Machine-learning estimates, not calculations

ML-r2SCAN+rVV10 gives the interface between Ce(111) and Mo-terminated SrMoO₃(001) (remark: this method has passed no lab check, and failed one on pairs that react) a work of separation (WoS) of 2.9 J m⁻².

ML-r2SCAN+rVV10 gives the interface between Ir(001) and C54-type TiSi₂(111) (remark: this method has passed no lab check, and failed one on pairs that react) a work of separation (WoS) of 5.14 J m⁻².

ML-r2SCAN+rVV10 gives the interface between Sr(111) and NaTaO₃(010) (remark: this method failed a lab check: a work of adhesion's change between two substrates) a work of separation (WoS) of 0.96 J m⁻².

ML-r2SCAN+rVV10 predicts that a cubic ZrMo₂(111)/bcc Cr(111) junction has a work of interfacial separation of 4.49 J m⁻².

ML-r2SCAN+rVV10 gives an α-Ti₃AlC₂(0001)/tetragonal Ba₂TiSi₂O₈(110) junction (remark: this method failed a lab check: work of separation) a work of interfacial separation of 2.35 J m⁻².

ML-r2SCAN+rVV10 predicts that a cubic KTaO₃(110)/orthorhombic Sr₃GeO(100) junction has a work of interfacial separation of 1.16 J m⁻².

ML-r2SCAN+rVV10 predicts that a fluorite-type HgF₂(100)/monoclinic Sb₂AsS₂(201̄) junction has a work of interfacial separation of 0.66 J m⁻².

ML-r2SCAN+rVV10 predicts that the interface between Cu(111) and Sn-terminated Ti₂SnC(0001) (remark: this method has passed no lab check, and failed one on pairs that react) has a work of separation (WoS) of 2.4 J m⁻².

ML-r2SCAN+rVV10 predicts that an orthorhombic Si₂N₂O(110)/orthorhombic BeSiN₂(010) junction has a work of interfacial separation of 4.45 J m⁻².

ML-r2SCAN+rVV10 gives a trigonal Ta₂C(101̄0)/fcc Rh(110) junction a work of interfacial separation of 6.47 J m⁻².

ML-r2SCAN+rVV10 gives P63/mmc Co(10-10) on Pnma BaCO3(001) (remark: this method failed a lab check: work of separation) a work of interfacial separation of 0.45 J m⁻².

ML-r2SCAN+rVV10 gives an orthorhombic YAlO₃(100)/monoclinic HfSe₃(001) junction a work of interfacial separation of 0.48 J m⁻².

ML-r2SCAN+rVV10 predicts that Fd-3m LaNi2(100) on I4/mmm TiAl3(001) has a work of interfacial separation of 3.62 J m⁻².

ML-r2SCAN+rVV10 predicts that a hexagonal AlN(112̄0)/cubic CuCl(110) junction has a work of interfacial separation of 1.1 J m⁻².

ML-r2SCAN+rVV10 predicts that the interface between CuZn(110) and LaScO₃(010) (remark: this method failed a lab check: a work of adhesion's change between two substrates) has a work of separation (WoS) of 1.37 J m⁻².

ML-r2SCAN+rVV10 predicts that the interface between Mg(0001) and PbWO₄(001) (remark: this method failed a lab check: a work of adhesion's change between two substrates) has a work of separation (WoS) of 0.77 J m⁻².